Estimated by a model fitted to DFT

1. Pnma PbCl2(001) on Fm-3m BaF2(111): ML-predicted r²SCAN+rVV10 W_sep 0.49 J m⁻²
2. TaB2(10-11) [P6/mmm] with a PdGe(101) [Pnma] overlayer: ML-predicted r²SCAN+rVV10 W_sep 2.14 J m⁻²
3. Ga4GeO8(001) [C2/m] with a RuAl(100) [Pm-3m] overlayer: ML-predicted r²SCAN+rVV10 (remark: this method failed a lab check: work of separation) W_sep 2.51 J m⁻²
4. SrH2(100) [Pnma] with an IrGe(001) [Pnma] overlayer: ML-predicted r²SCAN+rVV10 (remark: this method failed a lab check: work of separation) W_sep 1.47 J m⁻²
5. Ga(010) on a NiGe(210) substrate: ML-predicted r²SCAN+rVV10 (remark: this method has passed no lab check, and failed one on pairs that react) W_sep 1.89 J m⁻²
6. MoS2(0001) [R3m] with a TaO2(100) [P42/mnm] overlayer: ML-predicted r²SCAN+rVV10 (remark: this method failed a lab check: work of separation) W_sep 0.3 J m⁻²
7. P-6m2 WC(10-10) on I-42d CuBSe2(110): ML-predicted r²SCAN+rVV10 (remark: this method failed a lab check: work of separation) W_sep 1.31 J m⁻²
8. Mo(110) [Im-3m] with a Ru(10-11) [P63/mmc] overlayer: ML-predicted r²SCAN+rVV10 W_sep 6.11 J m⁻²
9. Na3OCl(110) [Pm-3m] with an InS(010) [Pnnm] overlayer: ML-predicted r²SCAN+rVV10 W_sep 0.5 J m⁻²
10. Rh(111) on a TaB(111) substrate: ML-predicted r²SCAN+rVV10 (remark: this method has passed no lab check, and failed one on pairs that react) W_sep 5.3 J m⁻²
11. AgCuS(010) [Cmcm] with a LiCl(100) [Fm-3m] overlayer: ML-predicted r²SCAN+rVV10 W_sep 0.27 J m⁻²
12. P6322 BaAl2O4(0001) on Pnma SnS(100): ML-predicted r²SCAN+rVV10 W_sep 0.58 J m⁻²
13. BaSrTi2O6(100) [I4mm] [perovskite (110)] with a Si3N4(10-10) [P63/m] overlayer: ML-predicted r²SCAN+rVV10 W_sep 1.86 J m⁻²
14. HfZrO4(110) [P-1] [baddeleyite (110)] with a Rh(100) [Fm-3m] overlayer: ML-predicted r²SCAN+rVV10 (remark: this method failed a lab check: work of separation) W_sep 1.81 J m⁻²
15. Te2O5(001) [P21] with a HoHg(110) [Pm-3m] overlayer: ML-predicted r²SCAN+rVV10 (remark: this method failed a lab check: work of separation) W_sep 2.82 J m⁻²
16. Immm Ti3B4(001) on Pm-3m TiRu(100): ML-predicted r²SCAN+rVV10 W_sep 4.46 J m⁻²
17. Pb(111) [Fm-3m] with a NbC(100) [Fm-3m] overlayer: ML-predicted r²SCAN+rVV10 W_sep 0.98 J m⁻²
18. Ni(111) on LaPO4(010) (monazite structure): ML-predicted r²SCAN+rVV10 (remark: this method failed a lab check: a work of adhesion's change between two substrates) W_sep 0.77 J m⁻²
19. CuInSe2(110) [I-42d] with a Rh2S3(001) [Pbcn] overlayer: ML-predicted r²SCAN+rVV10 W_sep 0.93 J m⁻²
20. Sr3As4(010) [Fdd2] with a NdPt2(100) [Fd-3m] overlayer: ML-predicted r²SCAN+rVV10 (remark: this method failed a lab check: work of separation) W_sep 1.89 J m⁻²
21. I4/mcm Ta5Si3(110) on Pbcn W2C(010): ML-predicted r²SCAN+rVV10 W_sep 6.2 J m⁻²
22. ZrRh3(110) [Pm-3m] with a Fe(110) [Im-3m] overlayer: ML-predicted r²SCAN+rVV10 W_sep 4.66 J m⁻²
23. LaSF(001) [P4/nmm] with a CoAsS(010) [Pca21] overlayer: ML-predicted r²SCAN+rVV10 W_sep 1.4 J m⁻²
24. Y2BiO2(101) [I4/mmm] with a LuIr2(100) [Fd-3m] overlayer: ML-predicted r²SCAN+rVV10 W_sep 2.21 J m⁻²
25. TiO2(101) [I41/amd] with a Ti3O(10-10) [P-31c] overlayer: ML-predicted r²SCAN+rVV10 (remark: this method failed a lab check: work of separation) W_sep 2.62 J m⁻²
26. AlP(110) [F-43m] with a MgGeO3(110) [C2/c] overlayer: ML-predicted r²SCAN+rVV10 W_sep 0.72 J m⁻²
27. Fe(100) [Im-3m] with a PdCu3(100) [Pm-3m] overlayer: ML-predicted r²SCAN+rVV10 W_sep 3.05 J m⁻²
28. Tl(0001) [P63/mmc] with a VTc(100) [Pm-3m] overlayer: ML-predicted r²SCAN+rVV10 W_sep 2.43 J m⁻²
29. CuCrO2(1-102) [R-3m] with a Sn(110) [I41/amd] overlayer: ML-predicted r²SCAN+rVV10 (remark: this method failed a lab check: work of separation) W_sep 0.86 J m⁻²
30. Fm-3m CaO(100) on Pna21 MgSiN2(100): ML-predicted r²SCAN+rVV10 W_sep 1.36 J m⁻²
31. Pm-3n V3Sb(111) on Im-3m Fe(111): ML-predicted r²SCAN+rVV10 W_sep 5.41 J m⁻²
32. P6/mmm NbAu2(11-20) on P63/mcm Zr5Si3(0001): ML-predicted r²SCAN+rVV10 W_sep 3.54 J m⁻²